Machine-learning estimates, not calculations

At the estimated HSE06 level, the chlorine–cadmium complex (Cl_O–Cd_Al) in θ-Al2O3 in No. 12 (remark: shallow levels aren't counted) shows a double donor level (+2/+1) above E_v of 0.14 eV.
According to estimated HSE06, the manganese–fluorine complex (Mn_La–F_O) in hexagonal La2O3 (remark: shallow levels aren't counted) has a transition level (−2/−4) above E_v of 5.23 eV.
According to surrogate HSE06, the oxygen–germanium complex (O_C–Ge_C) in 4H-SiC in No. 186 (remark: shallow levels aren't counted) has a transition level (+2/0) above E_v of 1.91 eV.
At the ML-HSE06 level, the vacancy–bismuth complex (V_Ge–Bi_Si) in zincblende SiGe (an ordered alloy) shows an E_b (> 0 is attractive) for (Bi_Si–V_Ge)^-2 from Bi_Si^+1 + V_Ge^-3 of 2.25 eV.
At the ML-HSE06 level, Mn_i migration in zincblende CdTe in No. 216 (charge state +1) shows a migration barrier of 0.46 eV.
At the surrogate HSE06 level, the iron–carbon complex (Fe_Al–C_N) in wurtzite AlN in No. 186 (remark: shallow levels aren't counted) shows an acceptor level (0/−1) above E_v of 2.21 eV.
At the ML-estimated HSE06 level, the silicon–scandium complex (Si_Hf–Sc_Hf) in tetragonal HfSiO4 in No. 141 shows an E_b (> 0 is attractive) for Fermi level in the middle of the gap of 0.11 eV.
At the ML-r2SCAN level, Ti_i migration in rutile SnO2 in No. 136 (charge state +2) shows a migration barrier of 1.12 eV.
At the surrogate r2SCAN level, Fe migration by the vacancy mechanism in ZnTe in F-43m (zinc-blende, on Zn's site, paired with a vacancy of Zn, charge -1) shows a migration barrier of 1.26 eV.
At the ML-predicted HSE06 level, Ru_i migration in wurtzite GaN in No. 186 (charge state 0) shows a migration barrier of 1.38 eV.
At the ML-HSE06 level, the beryllium–boron complex (Be_Si–B_Si) in α-quartz SiO2 shows an E_b (> 0 is attractive) for (B_Si–Be_Si)^-2 from B_Si^-1 + Be_Si^-1 of -0.09 eV.
According to ML-predicted r2SCAN, vacancy-assisted diffusion of substitutional niobium on indium sites in bixbyite In2O3 in No. 206 (charge state -1) has a migration barrier of 3.13 eV.
According to estimated HSE06, the niobium–gallium complex (Nb_Si–Ga_N) in sinoite (Si2N2O) (remark: shallow levels aren't counted) has a double acceptor level (−1/−2) above E_v of 5.43 eV.
At the ML-predicted HSE06 level, the lithium–tellurium complex (Li_i–Te_Si) in diamond cubic Si (remark: shallow levels aren't counted) shows a triple donor level (+3/+2) above E_v of 0.23 eV.
At the estimated r2SCAN level, Hf_i migration in tetragonal SnO in No. 129 (charge state +4) shows a migration barrier of 1.38 eV.
At the ML-predicted HSE06 level, the vacancy–lithium complex (V_Si–Li_Si) in beta-Si3N4 (remark: shallow levels aren't counted) shows a double acceptor level (−1/−2) above E_v of 2.02 eV.